# Values estimated by a neural network for materials that may not exist (not simulated directly)

Calculations on triclinic manganese iridium selenide Mn2IrSe6 (P-1) with ML-r²SCAN+rVV10 yield an enthalpy of formation of -0.53 eV atom⁻¹. With ML-r²SCAN+rVV10, we obtain for monoclinic tungsten molybdenum oxide W3Mo2O15 (C2) an enthalpy of formation of -2.20 eV atom⁻¹. Calculations on SiGe53 (F-43m) with ML-r²SCANh yield an enthalpy of formation of 0.02 eV atom⁻¹. With ML-DFT (r2SCAN), we obtain for trigonal Mg2Mn5Al15Pd3 intermetallic (P3m1) an enthalpy of formation of -0.32 eV atom⁻¹. With ML-hybrid DFT (HSE06), we obtain for AsH4ZnF3 (P-4m2) an enthalpy of formation of -1.16 eV atom⁻¹. With ML-r²SCAN+U, we obtain for Sr6Mn2Co2O13 (Pc) an enthalpy of formation of -2.49 eV atom⁻¹. Calculations on Cs(UO2)2(C2O4)2(OH)·2H2O (P21/m) with ML-r²SCAN+U yield an enthalpy of formation of -1.90 eV atom⁻¹. With ML-r²SCAN+rVV10, we obtain for Sr12LaY2Te15 (P3m1) an enthalpy of formation of -1.92 eV atom⁻¹. Calculations on orthorhombic W4Pd5Ag10Al6Ta (Pmm2) with ML-DFT (r2SCAN) yield an enthalpy of formation of -0.18 eV atom⁻¹. Calculations on trigonal Au5Pt2Zn14Sr2Ba (P-31c) with ML-DFT (r2SCAN) yield an enthalpy of formation of -0.42 eV atom⁻¹. Calculations on tetragonal strontium silver bismuth oxide Sr5Ag2Bi3O6 (P4/mmm) with ML-DFT (r2SCAN) yield an enthalpy of formation of -1.99 eV atom⁻¹. Calculations on cubic Mg6Ge3Ir2Rh4 (I-43m) with ML-DFT (r2SCAN) yield an enthalpy of formation of -0.53 eV atom⁻¹.